tetragonal zinc indium telluride (100) covered by cubic lead selenide (100) / ML-r2SCAN+rVV10 with HSE06 band edges / valence offset (film less substrate): 1.27 eV
cubic silicon(111) covered by cubic Li$_{2}$AgSb(110), fit 2 / ML-r2SCAN+rVV10 with HSE06 band edges / valence offset (film less substrate): 0.77 eV